Approximate values: calculated results with some random noise added.

This section concerns monolayer ZrS3 stacked on monolayer GeH (remark: unreliable, as it has next to no gap), whose CBO (ZrS3 relative to GeH) in approximate r²SCAN+rVV10 with HSE06 band edges is about -1.34 eV.
The approximate r²SCAN+rVV10 with HSE06 band edges number for the CBO (Nb2O5 relative to Mg2Sn) of monoclinic Nb2O5(100) grown on cubic Mg2Sn(111) is -0.31 eV.
According to approximate HSE06, the pairing energy (positive means attraction) for Fermi level in the middle of the gap for La at the Zr position neighboring an O vacancy (La_Zr–V_O) in zircon (ZrSiO4) equals about 1.23 eV.
Note on Zn on InAlAs2(110) (remark: this method failed a lab check: a barrier's change between two contacts on one III–V crystal; this method failed a lab check: a barrier's change between two nitrides or other such compounds on Si or Ge): Schottky barrier Φp with approximate r²SCAN with HSE06 band edges is 0.91 eV.
Note that the approximate r²SCAN Ea for diffusion for Co migration by the vacancy mechanism in W (Im-3m, bcc, on W's site, paired with a vacancy of W) is about 5.22 eV.
Within the approximate HSE06 approximation, the pairing energy (positive means attraction) for neutral defects for Nb at the Hf position neighboring Si at the Hf position (Nb_Hf–Si_Hf) in monoclinic hafnia (#14) takes the value -0.19 eV.
We consider Ge at the Si position neighboring Mg at the Si position (Ge_Si–Mg_Si) in low quartz (silica), for which the approximate HSE06 (-/2-) thermodynamic transition level above the valence band edge is 3.25 eV.
Here the pairing energy (positive means attraction) for Fermi level in the middle of the gap for Hf on Al's site next to Y on Al's site in α-Al2O3 (R-3c) is given by approximate HSE06 as 0.8 eV.
